Surrogate-model predictions

According to ML-predicted r2SCAN+rVV10, Fm-3m Xe(110) on C2/m BiSe2(100) has a separation work of 0.19 J/m^2.